1L-GeS/Nb2CS2 interface
functional: ML-r2SCAN+rVV10 with HSE06 band edges
remark: this method failed a lab check
φ_Bn: 2.15 eV

1L-WSe2/HfTe2 interface
functional: ML-r2SCAN+rVV10 with HSE06 band edges
remark: this method failed a lab check
φ_Bn: 1.35 eV

monolayer BiOBr on Cd(0001)
functional: ML-r2SCAN+rVV10 with HSE06 band edges
remark: this method failed a lab check
φ_Bn: -0.45 eV

1L-InSe/Ca2N interface
functional: ML-r2SCAN+rVV10 with HSE06 band edges
remark: this method failed a lab check
φ_Bn: 0.37 eV

1L-MoS2/ZrSiSe interface
functional: ML-r2SCAN+rVV10 with HSE06 band edges
remark: this method failed a lab check
φ_Bn: 0.81 eV

1L-SnS2/Mo(110) interface
functional: ML-r2SCAN+rVV10 with HSE06 band edges
remark: this method failed a lab check
φ_Bn: 0.98 eV

monolayer SnSe on Au(110)
functional: ML-r2SCAN+rVV10 with HSE06 band edges
remark: this method failed a lab check
φ_Bn: 0.79 eV

monolayer MoSSe (Se side down) on Td-MoTe2
functional: ML-r2SCAN+rVV10 with HSE06 band edges
remark: this method failed a lab check
φ_Bn: 1.07 eV

1L-BiOBr/CuZn(110) interface
functional: ML-r2SCAN+rVV10 with HSE06 band edges
remark: this method failed a lab check
φ_Bn: -0.25 eV

1L-SnS2/Mg(10-10) interface
functional: ML-r2SCAN+rVV10 with HSE06 band edges
remark: this method failed a lab check
φ_Bn: 0.41 eV

1L-MoSSe (S side down)/Al(111) interface
functional: ML-r2SCAN+rVV10 with HSE06 band edges
remark: this method failed a lab check
φ_Bn: 0.28 eV

1L-GaS/Al(111) interface
functional: ML-r2SCAN+rVV10 with HSE06 band edges
remark: this method failed a lab check
φ_Bn: 0.62 eV

1L-Bi2Se3/Au(110) interface
functional: ML-r2SCAN+rVV10 with HSE06 band edges
remark: this method failed a lab check
φ_Bn: -0.77 eV

1L-WSe2/Nb2CS2 interface
functional: ML-r2SCAN+rVV10 with HSE06 band edges
remark: this method failed a lab check
φ_Bn: 1.85 eV

1L-MoS2/Cu(100) interface
functional: ML-r2SCAN+rVV10 with HSE06 band edges
remark: this method failed a lab check
φ_Bn: 0.57 eV

1L-MoSe2/RhTe2 interface
functional: ML-r2SCAN+rVV10 with HSE06 band edges
remark: this method failed a lab check
φ_Bn: 0.99 eV